Surrogate-model predictions

rutile (TiO2), nearest-neighbor pair of substitutional Si on the Ti sublattice and Mg replacing a Ti atom
functional: ML-HSE06
remark: shallow levels aren't counted
thermodynamic 0/-2 level above the valence band: 0.56 eV

monoclinic HfO2, nitrogen substituting for oxygen paired with scandium on the hafnium site
functional: ML-predicted HSE06
remark: shallow levels aren't counted
transition level above valence band (+2/+1): 1.68 eV

ZB GaAs, complex of W at a site normally held by Ga and a single Si atom replacing Ga at nearest-neighbour separation
functional: ML-estimated HSE06
remark: shallow levels aren't counted
+3/+2 level, VBM-referenced: 0.11 eV

wurtzite BeO, 1NN complex of Zr substituting for Be with the Ti-on-Be substitution
functional: ML-estimated HSE06
remark: shallow levels aren't counted
thermodynamic charge transition level (-1/-2) from the valence band: 8.48 eV

Si (silicon), complex of an interstitial lithium atom and an interstitial vanadium atom
functional: ML-HSE06
remark: shallow levels aren't counted
transition level above valence band (+1/0): 0.89 eV

cubic Y2O3, extra H atom between lattice sites in the first coordination shell of one P atom in place of a host O atom
functional: surrogate HSE06
remark: shallow levels aren't counted
transition level above valence band (+4/+2): 1.96 eV

sphalerite (ZnS), Ag_Zn-Si_S pair
functional: ML-HSE06
remark: shallow levels aren't counted
+2/+1 level, VBM-referenced: 0.39 eV

tetragonal SrTiO3, P on the Sr sublattice directly beside a vacancy left by a missing Ti atom
functional: estimated HSE06
remark: shallow levels aren't counted
transition level above valence band (+3/-1): 1.06 eV

3C-SiC, B on the Si sublattice in the first coordination shell of the Cl-on-C substitution
functional: surrogate HSE06
remark: shallow levels aren't counted
ε(+1/0) referenced to the valence band edge: 2.13 eV

monoclinic ZrO2 (P21/c), Si occupying one Zr site and the Al-on-Zr substitution side by side
functional: estimated HSE06
remark: shallow levels aren't counted
E(+1/0) − E_VBM: 0.78 eV

diamond, rhenium on the carbon site next to a copper atom at an interstitial site
functional: ML-predicted HSE06
remark: shallow levels aren't counted
transition level above valence band (+2/+1): 1.92 eV

wurtzite AlN (P63mc), Sc at a site normally held by Al adjacent to Fe on the Al sublattice
functional: estimated HSE06
remark: shallow levels aren't counted
ε(0/-1) − E_V: 3.29 eV

α-quartz SiO2, Sr on the Si sublattice immediately neighbouring a vacancy on the O sublattice
functional: surrogate HSE06
remark: shallow levels aren't counted
ε(-1/-2) referenced to the valence band edge: 5.34 eV

bulk 2H-WS2, V_W-Cl_i pair
functional: surrogate HSE06
remark: shallow levels aren't counted
0/-1 thermodynamic level (from VBM): 0.33 eV

cuprite Cu2O, vacancy on the Cu sublattice adjacent to substitutional P on the Cu site
functional: surrogate HSE06
remark: shallow levels aren't counted
position of the +1/0 level above the VBM: 1.19 eV

diamond-cubic Ge, nearest-neighbor pair of a Te_Ge substitution and P in place of one Ge atom
functional: ML-HSE06
remark: shallow levels aren't counted
+2/+1 level relative to the VBM: 0.15 eV